Properties predicted by machine learning for possibly hypothetical materials.

## Tl2La3Al9 (Cmcm)
ML-r2SCAN results
imaginary part of the interband dielectric function at 1.5 eV: 37.1

## SrSc2YS4 (P2/m)
ML-r2SCAN results
imaginary part of the interband dielectric function at 1.5 eV: 2.74

## SrTi2Al4Zn2Cd6Ir4 (P-4m2)
ML-r2SCAN results
imaginary part of the interband dielectric function at 1.5 eV: 26.3

## Al3Pt7Zn2 (R-3m)
ML-r2SCAN results
imaginary part of the interband dielectric function at 1.5 eV: 25.8

## CaIr2Al10 (Cmcm)
ML-r2SCAN results
imaginary part of the interband dielectric function at 1.5 eV: 33.9

## Ru3In (Pmmn)
ML-r2SCAN results
imaginary part of the interband dielectric function at 1.5 eV: 50.6

## In5GaAl (Imma)
ML-r2SCAN results
imaginary part of the interband dielectric function at 1.5 eV: 39.5

## NiTePPt (R32)
ML-r²SCAN+rVV10 results
imaginary part of the interband dielectric function at 1.5 eV: 26.1

## Ca2Mg3Ag (R-3m)
ML-r2SCAN results
imaginary part of the interband dielectric function at 1.5 eV: 10.6

## SbNi2Te2 (P63/mmc)
ML-r²SCAN+rVV10 results
imaginary part of the interband dielectric function at 1.5 eV: 23.1

## MnNi6Ag (P4/mmm)
ML-r2SCAN results
imaginary part of the interband dielectric function at 1.5 eV: 27.7

## FeRu3Al2 (P4/mmm)
ML-r2SCAN results
imaginary part of the interband dielectric function at 1.5 eV: 20.8